Surrogate-model predictions

[ML-HSE06] monoclinic HfO2, complex of substitutional Al on the Hf sublattice and a Li_Hf substitution: complex binding energy for total charge -2 = 0.87 eV
[ML-predicted HSE06] alpha-Al2O3 (space group R-3c), Ba on Al's site next to Mg on Al's site (remark: shallow levels aren't counted): transition level above valence band (+1/0) = 0.88 eV